| formula | symmetry | functional | formation energy [eV/atom] |
|---|---|---|---|
| VReO<sub>4</sub> (vanadium rhenium oxide) | I4<sub>1</sub>md, No. 109 | ML-r2SCAN | -2.1 |